Approximate values from a learned model for possibly hypothetical materials:

NaLaCo2F8 (space group P1) / ML-HSE / predicted band gap 4.99 eV
ZnNiTi4 (space group P4/mmm) / ML-HSE / predicted band gap 0.00 eV
Sn4Ag3NaSi3O12 (space group R3c) / ML-HSE / predicted band gap 3.12 eV
MgZn3OHSe3Cl (space group P21/m) / ML-HSE06+D3 / predicted band gap 2.77 eV
Ba3Sr4CaSi8 (space group Pm) / ML-HSE / predicted band gap 0.00 eV
Pt3CoMn2Tm5 (space group P-1) / ML-HSE (remark: 4f levels left out) / predicted band gap 0.00 eV
Te3SeO12 (space group P-421m) / ML-DD-r²SCANH with spin-orbit coupling / predicted band gap 3.04 eV
LuKCs2H6 (space group P21) / ML-HSE / predicted band gap 3.92 eV